ML-r2SCAN+rVV10 with HSE06 band edges gives CuGaSe₂ (110) (I4̄2d) on MnSe (100) (Fm3̄m) a valence offset (film less substrate) of 0.08 eV.
ML-r2SCAN+U gives Mn₃O₄ (Fd3̄m) a mean electron effective mass of 1.33 m_e.
ML-HSE06 gives PbFCl-type GdOCl an electronic permittivity of 3.95.
ML-r2SCAN and r2SCAN+rVV10 gives Fe(HSeO3)(SeO3) (R-3) an electronic permittivity of 4.01.
ML-HSE06 with spin–orbit coupling predicts that the InGaP (68.75% In)/In₀.₁₂₅Ga₀.₈₇₅As₀.₅P₀.₅ interface grown on In₀.₂₅Ga₀.₇₅As(001) (remark: this method failed a lab check) has an electron barrier from the first layer into the second of 0.08 eV.
ML-r2SCAN gives a-Zr–Y–O–N (24.3 at.% Zr, 12.5 at.% Y, 55 at.% O and 8.2 at.% N) (remark: a learned potential made the glass) a static dielectric constant of 23.3.
ML-r2SCAN predicts that Sr₇Y₁₄NbGa₄₆ (Cm) has a plasma frequency of 2.34 eV.
ML-r2SCAN predicts that Ba₂CaOs₆Ru₁₂ (P4/mmm) has a predicted band gap of 0.00 eV.
ML-r2SCAN+rVV10 predicts that a dilute Ru impurity in Bi (R3̄m) has a heat of solution from its element of 2.42 eV.
ML-r2SCAN+rVV10 with HSE06 band edges gives the point defect Cl_{Se} in Mg₄HgSe₅ (R3m) (in the growth that favours it most) (remark: further charges may be stable) a formation energy with Fermi level in mid gap of 0.39 eV.
ML-HSE06 on a learned potential's paths gives Cu migration by the interstitial mechanism in Cu3ZnO4 (Cm) (charge: 2, path: the easiest) a migration barrier of 0.30 eV.
ML-HSE06 predicts that Cr₂Se₂ICl (Pmm2) has a predicted band gap of 0.80 eV.
ML-r2SCAN with HSE06's shift gives a-GeSbSe (atomic ratio Ge:Sb:Se = 20:6:74) (remark: a learned potential made the glass; this method failed a lab check) a predicted Tauc gap of 1.67 eV.
ML-r2SCAN gives Cs₂PbUO₆ (Fm3̄m) a mean electron effective mass of 5.3 m_e.
ML-r2SCAN predicts that CaCs₂TiS₄ (I4̄2m) has a static dielectric constant of 7.8.
ML-r2SCAN predicts that Hf₃Ni₄As₄ (I4̄2m) has a formation energy of -0.80 eV/atom.